ScCa₂LiSe₄O₈ in #3 by ML-DFT (r2SCAN) → total integrated IR intensity 10493 km/mol